Output of a DFT surrogate.

When Tl5Dy3 (No. 63) is calculated with ML-r2SCAN, the plasma frequency ωp is 3.23 eV.
When RuIr7Fe2Mn (No. 21) is calculated with ML-r2SCAN, the B0 is 289 GPa.